Estimates, from a fitted model

# ML-estimated energy of formation [eV atom⁻¹]; ML-estimated volume per atom [Å³]; ML-estimated rigidity modulus [GPa]
K₃Ga₄As₃P₂ = -0.55 25.2 22
Ag12As4S13 = -0.16 21.1 7.6
ErPt = -1.2 20.9 41
Au₂In = -0.16 18.60 23
Na₂CaV₂O₇ = -2.6 14.28 24
Fe₃Ga₁₃ = -0.17 16.48 62
NaZnH₃ = -0.17 11.98 16
Cs₂ReBr₆ = -1.3 34.3 6.5